| Compound | Space group | Functional | Remark | Estimated E_g [eV] |
|---|---|---|---|---|
| H24Mn20N2O10 | P-1 | ML-HSE06 | - | 2.3 |
| GeIn2S4 | Fd-3m | ML-HSE06 | - | 0.9 |
| Ba3IrNiO9Ru | P-3m1 | ML-HSE06 | - | 1.2 |
| Ho2O7Ru2 pyrochlore | - | ML-HSE06 | 4f levels left out | 1.6 |
| O12OsPtSr6 | P-1 | ML-HSE06 | - | 1.3 |
| Cr8Fe7Mn8Nb8Rh | Fm-3m | ML-HSE06 | - | 0.0 |
| BeSSeZn | P3m1 | ML-G0W0 with spin-orbit coupling | - | 4.1 |
| Ca27Po2S25 | Immm | ML-HSE06 | - | 2.3 |
| Ag6CaMnS13Si | P21 | ML-HSE06+D3 | - | 0.0 |
| AlCLi | Fddd | ML-HSE06 | - | 1.9 |
| Cd6PtO8 | Fm-3m | ML-HSE06 | - | 1.5 |
| H4N2O2S | Fdd2 | ML-HSE06 | - | 7.1 |
| H11N3O2Ta9 | Cc | ML-HSE06 | - | 0.0 |
| Mo2N5Na3 | I41 | ML-HSE06 | - | 2.5 |
| Al2Ca2Dy2MgS11Sr2 | C2/m | ML-HSE06 | 4f levels left out | 3.0 |
| CaMgBr4 | I41/a | ML-HSE06 | - | 5.5 |